Task: estimate the ML-DFT (r2SCAN) result for a-Ga–Ge–As–Te (38 at.% Ga, 12 at.% Ge, 4 at.% As and 46 at.% Te) (remark: a learned potential made the glass).
Answer: static relative permittivity 17.3

Task: estimate the ML-r2SCAN+rVV10 with HSE06 band edges result for Fm-3m Ir(111) on P63/mmc BaAgSb(10-12) (remark: this method failed a lab check).
Answer: n-type Schottky barrier 0.36 eV